A fitted model's guesses for real and hypothetical materials (not simulated directly).

barium titanate/lead metastannate heterojunction on La$_{0.5}$Y$_{0.5}$Al$_{0.25}$Lu$_{0.75}$O$_3$(001) / an ML model of a dielectric-dependent hybrid+SOC (remark: this method failed a lab check) / valence band lineup (BaTiO$_3$ measured from PbSnO$_3$): -0.20 eV
YLuO$_3$/silver tantalate heterojunction on LaYO$_3$(001) / an ML model of a dielectric-dependent hybrid+SOC (remark: this method failed a lab check) / valence band lineup (YLuO$_3$ measured from AgTaO$_3$): -0.28 eV
yttrium scandate/Ba$_{0.5}$Sr$_{0.5}$HfO$_3$ heterojunction on Y$_{0.5}$Bi$_{0.5}$Sc$_{0.25}$Lu$_{0.75}$O$_3$(001) / an ML model of a dielectric-dependent hybrid+SOC (remark: this method failed a lab check) / valence band lineup (YScO$_3$ measured from Ba$_{0.5}$Sr$_{0.5}$HfO$_3$): 0.60 eV
β-Al$_{0.25}$In$_{0.5}$Ga$_{1.25}$O$_3$/β-Ga$_2$O$_3$ heterojunction on β-Al$_{0.75}$In$_{0.5}$Ga$_{0.75}$O$_3$($\bar{2}$01) / an ML model of a dielectric-dependent hybrid+SOC (remark: this method failed a lab check) / valence band lineup (β-Al$_{0.25}$In$_{0.5}$Ga$_{1.25}$O$_3$ measured from β-Ga$_2$O$_3$): 0.26 eV
PbHf$_{0.75}$Sn$_{0.25}$O$_3$/strontium zirconate heterojunction on Ca$_{0.5}$Pb$_{0.5}$SnO$_3$(001) / an ML model of a dielectric-dependent hybrid+SOC (remark: this method failed a lab check) / valence band lineup (PbHf$_{0.75}$Sn$_{0.25}$O$_3$ measured from SrZrO$_3$): 1.17 eV
SrSnO3/PbHf0.5Ti0.5O3 on NaSbO3(001) / an ML model of a dielectric-dependent hybrid+SOC (remark: this method failed a lab check) / valence band lineup (SrSnO$_3$ measured from PbHf$_{0.5}$Ti$_{0.5}$O$_3$): -1.80 eV
β-Al$_{1.5}$In$_{0.25}$Ga$_{0.25}$O$_3$/β-Al$_{0.5}$In$_{0.25}$Ga$_{1.25}$O$_3$ heterojunction on β-Lu$_2$O$_3$(001) / an ML model of a dielectric-dependent hybrid+SOC (remark: this method failed a lab check) / valence band lineup (β-Al$_{1.5}$In$_{0.25}$Ga$_{0.25}$O$_3$ measured from β-Al$_{0.5}$In$_{0.25}$Ga$_{1.25}$O$_3$): -0.35 eV
potassium tantalate/Ba$_{0.5}$Pb$_{0.5}$Hf$_{0.25}$Ti$_{0.75}$O$_3$ heterojunction on LaAl$_{0.75}$Lu$_{0.25}$O$_3$(001) / an ML model of a dielectric-dependent hybrid+SOC (remark: this method failed a lab check) / valence band lineup (KTaO$_3$ measured from Ba$_{0.5}$Pb$_{0.5}$Hf$_{0.25}$Ti$_{0.75}$O$_3$): -1.14 eV
PbZr$_{0.75}$Sn$_{0.25}$O$_3$/PbSn$_{0.5}$Ti$_{0.5}$O$_3$ heterojunction on CaZrO$_3$(001) / an ML model of a dielectric-dependent hybrid+SOC (remark: this method failed a lab check) / valence band lineup (PbZr$_{0.75}$Sn$_{0.25}$O$_3$ measured from PbSn$_{0.5}$Ti$_{0.5}$O$_3$): -0.04 eV
PbHf$_{0.25}$Ge$_{0.75}$O$_3$/Ba$_{0.5}$Pb$_{0.5}$SnO$_3$ heterojunction on PrScO$_3$(001) / an ML model of a dielectric-dependent hybrid+SOC (remark: this method failed a lab check) / valence band lineup (PbHf$_{0.25}$Ge$_{0.75}$O$_3$ measured from Ba$_{0.5}$Pb$_{0.5}$SnO$_3$): 0.72 eV
SrSn$_{0.75}$Ge$_{0.25}$O$_3$/SrZr$_{0.25}$Sn$_{0.75}$O$_3$ heterojunction on CaTiO$_3$(001) / an ML model of a dielectric-dependent hybrid+SOC (remark: this method failed a lab check) / valence band lineup (SrSn$_{0.75}$Ge$_{0.25}$O$_3$ measured from SrZr$_{0.25}$Sn$_{0.75}$O$_3$): 0.09 eV
silver niobate/YSc$_{0.5}$In$_{0.5}$O$_3$ heterojunction on KTaO$_3$(001) / an ML model of a dielectric-dependent hybrid+SOC (remark: this method failed a lab check) / valence band lineup (AgNbO$_3$ measured from YSc$_{0.5}$In$_{0.5}$O$_3$): 0.95 eV
lead zirconate/Ba$_{0.5}$Sr$_{0.5}$TiO$_3$ heterojunction on K$_{0.5}$Na$_{0.5}$Ta$_{0.5}$Nb$_{0.5}$O$_3$(001) / an ML model of a dielectric-dependent hybrid+SOC (remark: this method failed a lab check) / valence band lineup (PbZrO$_3$ measured from Ba$_{0.5}$Sr$_{0.5}$TiO$_3$): 0.58 eV
β-(Al$_{0.75}$Ga$_{0.25}$)$_2$O$_3$/β-(Al$_{0.375}$Ga$_{0.625}$)$_2$O$_3$ heterojunction on β-In$_{0.5}$Ga$_{1.5}$O$_3$($\bar{2}$01) / an ML model of a dielectric-dependent hybrid+SOC (remark: this method failed a lab check) / valence band lineup (β-Al$_{1.5}$Ga$_{0.5}$O$_3$ measured from β-Al$_{0.75}$Ga$_{1.25}$O$_3$): -0.23 eV
potassium niobate/SrHf$_{0.25}$Ti$_{0.75}$O$_3$ heterojunction on PbSnO$_3$(001) / an ML model of a dielectric-dependent hybrid+SOC (remark: this method failed a lab check) / valence band lineup (KNbO$_3$ measured from SrHf$_{0.25}$Ti$_{0.75}$O$_3$): 0.15 eV
KNb$_{0.75}$Sb$_{0.25}$O$_3$/sodium antimonate heterojunction on SrHf$_{0.25}$Ti$_{0.75}$O$_3$(001) / an ML model of a dielectric-dependent hybrid+SOC (remark: this method failed a lab check) / valence band lineup (KNb$_{0.75}$Sb$_{0.25}$O$_3$ measured from NaSbO$_3$): 0.40 eV